Within ML-r2SCAN, orthorhombic VMoRh$_{3}$ [Cmcm, no. 63] is found to have an RMS Fermi velocity of 3.8 ×10⁵ m/s.